A fitted model's guesses for materials that may not exist (not calculations)

a-Si₅₅B₄₅ (2.080 g/cc)
functional: ML-r2SCAN+rVV10
remark: a learned potential made the glass
Young's modulus: 122 GPa

amorphous Hf92Ta8 oxide
functional: ML-r2SCAN+rVV10
remark: a learned potential made the glass
Young's modulus: 148 GPa

a-(HfO₂)₀.₈₈₄(Al₂O₃)₀.₀₅₃(SiO₂)₀.₀₆₃
functional: ML-r2SCAN+rVV10
remark: a learned potential made the glass
Young's modulus: 147 GPa

amorphous Sb68Zr32 oxide
functional: ML-r2SCAN+rVV10
remark: a learned potential made the glass
Young's modulus: 91 GPa

amorphous Hf64Y16Al13La7 oxide
functional: ML-r2SCAN+rVV10
remark: a learned potential made the glass
Young's modulus: 136 GPa

amorphous Ta57Al35Hf8 oxide
functional: ML-r2SCAN+rVV10
remark: a learned potential made the glass
Young's modulus: 106 GPa

a-(In₂O₃)₀.₂₄₃(Ga₂O₃)₀.₂₂₈(SnO₂)₀.₂₉₄(ZnO)₀.₂₃₅
functional: ML-r2SCAN+rVV10
remark: a learned potential made the glass
Young's modulus: 113 GPa

amorphous Hf65Zr22Mg13 oxide
functional: ML-r2SCAN+rVV10
remark: a learned potential made the glass
Young's modulus: 146 GPa